# Approximate values from a learned model

Compound & Functional & Remark & Schottky barrier height for electrons [eV] \\
\hline
WNi$_4$ contact on InAlAs$_2$(001) & ML-r2SCAN with HSE06 band edges & this method failed a lab check & 0.66 \\
Mg on α-Ga2O3(0001) & ML-r2SCAN with HSE06 band edges & this method failed a lab check & -0.19 \\